Rough figures, taken from calculations and perturbed at random.

We report the approximate HSE ΔE_seg (bulk Si → interface) for a substitutional P impurity (Ge or Si site) at the Si0.5Ge0.5-on-Si(110) interface (1.19×10¹⁴ per cm²) (remark: the alloy is an ordered stand-in) as 0.03 eV.
According to approximate r²SCAN, the E(impurity in Si0.75Ge0.25) − E(impurity in Si) for a substitutional Te impurity (Ge or Si site) at the Si0.75Ge0.25-on-Si(001) interface (1.69×10¹⁴ per cm²) (remark: the alloy is an ordered stand-in) equals -0.04 eV.
Estimated electron SBH shift for Se_i in the a-Ti0.50Si0.50 layer of a contact to Si (site 2, coordination 3 Ti + 7 Si, wide sample #2) (approximate r2SCAN (VASP, relaxed)): about 0.06 eV.
For the GaAs/In0.5Ga0.5As0.1875P0.8125 interface grown on GaAs(001), the electron barrier from GaAs into In0.5Ga0.5As0.1875P0.8125 expected from approximate HSE06 + spin-orbit coupling is about 0.15 eV.
In the case of Mo Σ3(111) GB + V_Mo (loose site), the E_seg per defect from approximate r²SCAN is about -2.91 eV.
